Surrogate-model predictions for materials that may not exist (not simulated directly).

When a (001)-oriented surface of Ba₂Zr₆O₁₃ (space group C2/m, #12) is calculated with ML-RPBE, the adsorption energy of N by RPBE is -0.10 eV. When lead metatantalate (space group Pnma, #62) is calculated with ML-r²SCAN, quasi-harmonic to first order, the mean linear thermal expansion at 300 K by r2SCAN is 5.8 10⁻⁶/K. When ZrInSi (space group Pnma, #62) is calculated with ML-PBEsol, the resistivity at 300 K is 34.1 μΩ cm. When the (0001) surface of SrAu2 (space group P6/mmm) is calculated with ML-r2SCAN, the work function is 3.75 eV. When a (0001)-oriented surface of LaCoSO₆ (space group P312, #149) is calculated with ML-r2SCAN, the ionization potential is 3.23 eV. When LaSiO3 (space group P-31m) is calculated with ML-r2SCAN (remark: without LO-TO splitting), the highest zone-center phonon frequency is 880 cm⁻¹. When the TiO₂(110) (brookite type)/Pt₃Sn(111) interface is calculated with ML-r²SCAN+rVV10 with HSE06 band edges, the electron barrier is 0.61 eV. We ran ML-r2SCAN on ScRh₂Si (space group I4/mmm, #139) and found that its estimated band gap is 0.00 eV. When MgCo₃Cu₁₂Se₁₆ (space group Pm, #6) is calculated with ML-r2SCAN, the estimated band gap is 0.00 eV. We ran ML-r2SCAN on B₇TcSi₈O₂₈ (space group P1, #1) and found that its shear modulus is 51 GPa. We ran an ML model of the study of adsorption in HSE06 (starting from r²SCAN's structures) on the (100) surface of BaLu2Te4 (space group Pnma) and found that its adsorption energy of H2O by HSE06 is -0.89 eV. We ran ML-r²SCAN+rVV10 on glassy Ge-S-P (27 at.% S and 23 at.% P, balance Ge) (remark: a learned potential made the glass) and found that its Young's modulus is 51.8 GPa. We ran ML-r²SCAN+U on Er₄Cr₆Fe₅O₂₀ (space group Iba2, #45) (300 K) and found that its isotopically pure lattice thermal conductivity is 4.1 W/(m K). When Sc₅Mn₄Ga (space group P4/mmm, #123) is calculated with ML-r2SCAN, the formation energy is -0.16 eV per atom. We ran ML-r2SCAN on Ti6GeAs2 (space group P42/mnm) and found that its shear modulus is 79 GPa. When monolayer arsenene on Au(100) is calculated with ML-r²SCAN+rVV10, the unrelaxed work of separation is 0.96 J/m².